cubic ScCo<sub>4</sub>Bi (F-43m); ML-r2SCAN meta-GGA; plasma frequency 2.92 eV
TiFeCoIn (I-4m2); ML-r2SCAN meta-GGA; plasma frequency 2.68 eV
DyPd4Ge2 (P4_2/mnm); ML-r2SCAN meta-GGA; plasma frequency 3.91 eV
Ca4IrZn (C2/c); ML-r2SCAN meta-GGA; plasma frequency 2.68 eV
hexagonal Ca<sub>6</sub>MnBi<sub>2</sub> (P-62m); ML-r2SCAN+rVV10; plasma frequency 1.11 eV
cubic Y<sub>4</sub>PS<sub>3</sub> (Pm-3m); ML-r2SCAN meta-GGA; plasma frequency 5.83 eV
rhombohedral La<sub>2</sub>CBr (R-3m); ML-r2SCAN meta-GGA; plasma frequency 3.28 eV
Hf4CoNiC2 (Pm); ML-r2SCAN meta-GGA; plasma frequency 2.40 eV
CdAl5 (P6/mmm); ML-r2SCAN+rVV10; plasma frequency 9.62 eV
CrPt6Mg (P4/mmm); ML-r2SCAN meta-GGA; plasma frequency 4.42 eV
rhombohedral SnBiSb<sub>2</sub> (R3m); ML-r2SCAN+rVV10; plasma frequency 5.82 eV
rhombohedral Re<sub>3</sub>Si (R-3c); ML-r2SCAN meta-GGA; plasma frequency 4.22 eV
cubic MoCo<sub>4</sub>Pt<sub>5</sub> (Pm-3n); ML-r2SCAN meta-GGA; plasma frequency 3.93 eV
orthorhombic MnPd<sub>8</sub>Al<sub>2</sub> (Pnnm); ML-r2SCAN meta-GGA; plasma frequency 3.79 eV
tetragonal LaPdAuGe<sub>2</sub> (I-4m2); ML-r2SCAN meta-GGA; plasma frequency 5.26 eV
ScInSb2 (R-3m); ML-r2SCAN meta-GGA; plasma frequency 3.71 eV